Output of a DFT surrogate for known or invented materials:

ML-r2SCAN with HSE06's shift run on amorphous Si7Te61S32 (remark: a learned potential made the glass; this method failed a lab check) finished: estimated Eg (Tauc) = 0.65 eV
ML-r2SCAN with HSE06's shift run on amorphous Ge0.08Te0.43Se0.49 (remark: a learned potential made the glass; this method failed a lab check) finished: estimated Eg (Tauc) = 0.84 eV
ML-r2SCAN with HSE06's shift run on amorphous Ga0.18Ge0.14Te0.68 (remark: a learned potential made the glass; this method failed a lab check) finished: estimated Eg (Tauc) = 0.66 eV
ML-r2SCAN with HSE06's shift run on amorphous Ge0.41As0.15S0.44 (remark: a learned potential made the glass; this method failed a lab check) finished: estimated Eg (Tauc) = 1.06 eV